Approximate values from a learned model for materials that may not exist (not simulated directly):

compound & space group & case & functional & remark & result \\
\hline
Co$_3$PdCu$_2$ & #121 & - & ML-DFT-r2SCAN & - & shear modulus 68 GPa \\
RbBiO$_2$ (010) & #15 & from the bulk band edges & ML-DFT-r2SCAN & - & ionization potential 3.74 eV \\
SiS$_2$ (silicon disulfide) & #142 & Nb replacing Si & ML-DD-RSH-CAM & further charges may be stable & transition level above valence band (0/-1) 3.25 eV \\
LiTiIrSi & F-43m & Ir and Si on each other's sites, charge: 0 & ML-DFT-r2SCAN & - & energy to exchange two nearby atoms 2.85 eV \\
In2MnO4(AuO4) & I-4m2 & - & ML-DFT-r2SCAN & without LO-TO splitting & highest zone-center phonon 900 cm-1 \\
RbLiUIn2Te4S5 & P1 & - & ML-DFT-HSE06 & - & estimated band gap 1.63 eV \\
ordered Hg$_{0.25}$Cd$_{0.75}$Te & #115 & Li replacing Cd & ML-r2SCAN+rVV10 with HSE06 band edges & further charges may be stable & transition level above valence band (0/-1) 0.03 eV \\
Sc$_5$Sn$_3$/6H-SiC(0001) contact & - & - & ML-DFT-r2SCAN & - & interface energy 1.45 J/m² \\
a-Al$_{19.9}$Ta$_{9.2}$Nb$_{5.1}$O$_{65.8}$ & - & - & ML-r2SCAN+rVV10 & a learned potential made the glass & formation energy -3.09 eV/atom \\
ruthenium in cobalt at 650 K & - & - & ML-DFT-r2SCAN & - & free energy of segregation to grain boundaries -0.23 eV \\
lead(001)/titanium monosilicide (210) stack & - & - & ML-r2SCAN+rVV10 & this method failed a lab check & work of separation 1.16 J/m² \\
BaAgSF & #129 & O replacing F & an ML model of the study of a defect (r2SCAN+rVV10, against HSE06's band edges, with one trapped carrier's self-interaction removed) & further charges may be stable & defect's formation energy in mid-gap, under the growth that favours it 0.72 eV \\
RbKZn2Sb2 & P-3m1 & - & ML-r2SCAN+rVV10 & - & hole mass 0.32 m_e \\
MgSF$_6$ & #148 & - & ML-r2SCAN+U & - & hole mass 7.3 m_e \\
C6H11AlCl2O & P-1 & - & ML-DFT-HSE06 & - & estimated band gap 6.19 eV \\
DyOs2Si2 & I4/mmm & - & ML-DFT-r2SCAN & - & shear modulus 92 GPa \\
Li$_4$Ta$_3$NbO$_{12}$ & #146 & Ti replacing Ta & an ML model of the study of a defect (r2SCAN, against HSE06's band edges) & further charges may be stable & defect's formation energy in mid-gap, under the growth that favours it 0.39 eV \\
CdSiO$_3$ (cadmium metasilicate) & #148 & migration of the Cd vacancy, ion charge: 2, path: the easiest & ML-r2SCAN on a learned potential's paths & - & migration barrier 0.64 eV \\
a-Ta$_{23}$Si$_{14.7}$O$_{12.4}$N$_{49.8}$ & - & - & ML-r2SCAN with HSE06's shift & a learned potential made the glass; this method failed a lab check & estimated Tauc gap 3.12 eV \\
TlInSe$_2$ (thallium indium diselenide) & #140 & - & ML-r2SCAN+rVV10 & - & mean lattice thermal conductivity with one isotope of each element at 300 K by the Boltzmann equation in r2SCAN 0.76 W/(m K) \\
SrRh$_2$Ga$_2$ & #70 & - & ML-DFT-r2SCAN & - & shear modulus 31.7 GPa \\
TiWN$_2$ & #59 & neutral N vacancy, N-rich chemical potentials & ML-DFT-r2SCAN & - & formation energy 2.59 eV \\
C$_{13}$H$_{19}$N$_3$O$_5$ & #4 & interstitial O & ML-r2SCAN with HSE06 band edges & further charges may be stable & transition level above valence band (+1/0) 0.59 eV \\
BiMo2S2 & P21/m & - & ML-r2SCAN+rVV10 & - & bulk modulus 73 GPa \\